Surrogate-model predictions

Q: What does ML-estimated r2SCAN+rVV10 give for bcc Cs(110) on top of spinel ZnRh2O4(110) (remark: this method failed a lab check: work of separation)?
A: The work of interfacial separation is 1.64 J m-2.

Q: What does ML-estimated r2SCAN+rVV10 give for hexagonal Nb2GaC(0001) on top of cubic ScN(100) (remark: this method failed a lab check: work of separation)?
A: The work of interfacial separation is 2.38 J m-2.

Task: estimate the ML-estimated r2SCAN+rVV10 result for B2 YbIn(110) on top of cubic ZrC(100).
Answer: work of interfacial separation 1.94 J m-2

Task: estimate the ML-estimated r2SCAN+rVV10 result for cubic Laves phase MgCu2(100) on top of α-Al(100).
Answer: work of interfacial separation 2.53 J m-2